Cmcm CaSO4(001) on P43212 Cu2S(100); ML-r²SCAN+rVV10 with HSE06 band edges; valence band discontinuity ΔEv (positive if higher in CaSO4) -3.19 eV
monoclinic Ga2O3(100)/hexagonal MoTe2(0001) interface; ML-r²SCAN+rVV10 with HSE06 band edges; valence band discontinuity ΔEv (positive if higher in Ga2O3) -2.80 eV